Properties predicted by machine learning for real and hypothetical materials (not simulated directly):

Compound, Space group, Method, Hole mass [m_e]
monoclinic VTiMn₂O₆, No. 14, ML-r2SCAN+U, 5.3
monoclinic AgYSr₂Se₄, No. 10, ML-r2SCAN+rVV10, 0.66
orthorhombic LaGaLu₄S₉, No. 41, ML-r2SCAN meta-GGA, 1.01
monoclinic Mg₂Na₃SbS₆, No. 12, ML-r2SCAN meta-GGA, 1.53
monoclinic Ni₃V₃Mg₂O₁₆, No. 8, ML-r2SCAN+U, 6.9
trigonal Al₂TePd₂S₉, No. 164, ML-r2SCAN+rVV10, 0.95
Ca3Sc2TeO9, P-3m1, ML-r2SCAN meta-GGA, 1.94
trigonal HgKCsF₆, No. 156, ML-r2SCAN meta-GGA, 18.3
rhombohedral In₁₁AuRb₈, No. 167, ML-r2SCAN meta-GGA, 1.81
triclinic Mo₆NaCl₁₃, No. 2, ML-r2SCAN+U+rVV10, 13.9
monoclinic Ba₂B₂O₅, No. 14, ML-r2SCAN meta-GGA, 6.9
triclinic H₂₀C₂₃N₁₄Cl₂O₃, No. 1, ML-r2SCAN+rVV10, 8.9
monoclinic InCrMn₂Ca₄O₈, No. 14, ML-r2SCAN+U, 4.9
monoclinic V₃Ca₂O₈, No. 12, ML-r2SCAN+U, 4.9
trigonal MnMgSr₂O₂S₂, No. 156, ML-r2SCAN meta-GGA, 7.7
triclinic InCd₃AgS₅, No. 1, ML-r2SCAN+rVV10, 1.15